Estimates from a network trained on simulations for real and hypothetical materials:

According to ML-r2SCAN+rVV10 with HSE06 band edges, Fm-3m ErSb(100) on C2/c Li3TaO4(001) (remark: this method failed a lab check; 4f levels left out) has a Schottky barrier height for electrons of 1.58 eV.
According to ML-r2SCAN+rVV10 with HSE06 band edges, a TaO2(101) contact to SiC2N4(110), fit 2 (remark: this method failed a lab check) has a Schottky barrier height for electrons of 2.54 eV.
According to ML-r2SCAN+rVV10 with HSE06 band edges, a HfIr3(110) contact to Sm2O2Se(01-11) (remark: this method failed a lab check; 4f levels left out) has a Schottky barrier height for electrons of 1.25 eV.
According to ML-r2SCAN+rVV10 with HSE06 band edges, a BaPd(010) contact to ZnPtF6(01-12) (remark: this method failed a lab check) has a Schottky barrier height for electrons of 0.85 eV.
According to ML-r2SCAN+rVV10 with HSE06 band edges, a Pd(110) contact to SrN6(011) (remark: this method failed a lab check) has a Schottky barrier height for electrons of 2.53 eV.
According to ML-r2SCAN+rVV10 with HSE06 band edges, a PrMg2(100) contact to Bi2Al4O9(010) (remark: this method failed a lab check; 4f levels left out) has a Schottky barrier height for electrons of 0.36 eV.
At the ML-r2SCAN+rVV10 with HSE06 band edges level, a TaB(010) contact to monoclinic Ga2O3(100) (remark: this method failed a lab check) shows a Schottky barrier height for electrons of 0.05 eV.
At the ML-r2SCAN+rVV10 with HSE06 band edges level, R-3m LiPb(11-20) on I4/mmm Bi2O2Te(101) (remark: this method failed a lab check) shows a Schottky barrier height for electrons of -0.62 eV.
According to ML-r2SCAN+rVV10 with HSE06 band edges, P-6m2 WN(0001) on P-3m1 CaMg2As2(0001) (remark: this method failed a lab check) has a Schottky barrier height for electrons of 0.43 eV.
At the ML-r2SCAN+rVV10 with HSE06 band edges level, an Au(100) contact to InP(100), fit 2 (remark: this method failed a lab check) shows a Schottky barrier height for electrons of 0.57 eV.
According to ML-r2SCAN+rVV10 with HSE06 band edges, a CoSi2(110) contact to Lu2Ti2O7(110) (remark: this method failed a lab check) has a Schottky barrier height for electrons of 0.70 eV.
According to ML-r2SCAN+rVV10 with HSE06 band edges, Fm-3m TiN(100) on R3c BiFeO3(11-20) (remark: this method failed a lab check) has a Schottky barrier height for electrons of 0.97 eV.
According to ML-r2SCAN+rVV10 with HSE06 band edges, P-6m2 WC(11-20) on Fd-3m ZnGa2O4(110), fit 4 (remark: this method failed a lab check) has a Schottky barrier height for electrons of 0.82 eV.
According to ML-r2SCAN+rVV10 with HSE06 band edges, a LiPd(10-11) contact to As2Te3(100) (remark: this method failed a lab check) has a Schottky barrier height for electrons of 0.14 eV.
At the ML-r2SCAN+rVV10 with HSE06 band edges level, P213 RhSi(100) on R-3m AgScO2(01-12) (remark: this method failed a lab check) shows a Schottky barrier height for electrons of 1.20 eV.
According to ML-r2SCAN+rVV10 with HSE06 band edges, a WN(0001) contact to SbI3(10-11) (remark: this method failed a lab check) has a Schottky barrier height for electrons of 0.90 eV.
At the ML-r2SCAN+rVV10 with HSE06 band edges level, Pnma Co2Si(001) on R-3m MgAl2Se4(0001) (remark: this method failed a lab check) shows a Schottky barrier height for electrons of 0.45 eV.
According to ML-r2SCAN+rVV10 with HSE06 band edges, a Ni3P(100) contact to Ba2ZnO3(001) (remark: this method failed a lab check) has a Schottky barrier height for electrons of 1.68 eV.
At the ML-r2SCAN+rVV10 with HSE06 band edges level, a body-centered cubic W(110) contact to BaAgP(10-10) (remark: this method failed a lab check) shows a Schottky barrier height for electrons of 0.65 eV.
According to ML-r2SCAN+rVV10 with HSE06 band edges, Fm-3m ScSe(100) on P21/c SrBiO3(010) (remark: this method failed a lab check) has a Schottky barrier height for electrons of -0.08 eV.
At the ML-r2SCAN+rVV10 with HSE06 band edges level, a ZrGe2(010) contact to RbSmO2(0001) (remark: this method failed a lab check; 4f levels left out) shows a Schottky barrier height for electrons of 4.23 eV.
According to ML-r2SCAN+rVV10 with HSE06 band edges, a NdPt2(100) contact to tetragonal GeO2(110), fit 2 (remark: this method failed a lab check; 4f levels left out) has a Schottky barrier height for electrons of 0.31 eV.
According to ML-r2SCAN+rVV10 with HSE06 band edges, a TaNi2(112) contact to CaO2(001) (remark: this method failed a lab check) has a Schottky barrier height for electrons of 3.30 eV.
According to ML-r2SCAN+rVV10 with HSE06 band edges, an In(001) contact to tetragonal GeO2(101), fit 2 (remark: this method failed a lab check) has a Schottky barrier height for electrons of 0.47 eV.